* orthorhombic Ge$_2$WO$_6$ (Pbcn), T/K = 300: ML-r2SCAN+U lattice thermal conductivity at a grain size of 100 nm 6 W/m·K
* rhombohedral Ta$_3$SbAs$_6$O$_{24}$ (R3), T/K = 300: ML-r2SCAN lattice thermal conductivity at a grain size of 100 nm 0.9 W/m·K